Values estimated by a neural network

BaFe2I8 (Ccce) by ML-r2SCAN+U and HSE06 => optical permittivity ε<sub>opt</sub> 4.37
Mo<sub>4</sub>Cu<sub>3</sub>Gd<sub>2</sub>CaKO<sub>20</sub> (C2/c, monoclinic) by ML-HSE => optical permittivity ε<sub>opt</sub> 4.13
Pb<sub>4</sub>Ga<sub>2</sub>Pa<sub>2</sub>Se<sub>9</sub>S<sub>3</sub> (P-4m2, tetragonal) by ML-GGA-PBEsol => optical permittivity ε<sub>opt</sub> 10.8
NaIrS<sub>2</sub>O<sub>8</sub> (C2/m, monoclinic) by ML-r2SCAN and HSE06 => optical permittivity ε<sub>opt</sub> 2.89
SrRaTe<sub>2</sub> (I-42d, tetragonal) by ML-HSE => optical permittivity ε<sub>opt</sub> 4.93
Al<sub>2</sub>Cl<sub>3</sub>O<sub>2</sub>F<sub>3</sub> (I4<sub>1</sub>cd, tetragonal) by ML-r²SCAN => ε<sub>∞</sub> (r2SCAN) 2.39
BiCs<sub>3</sub>Sb<sub>2</sub> (C2/c, monoclinic) by ML-HSE => optical permittivity ε<sub>opt</sub> 6.98
PtSn<sub>2</sub>ZrSr<sub>4</sub>O<sub>12</sub> (C2/m, monoclinic) by ML-HSE => optical permittivity ε<sub>opt</sub> 4.24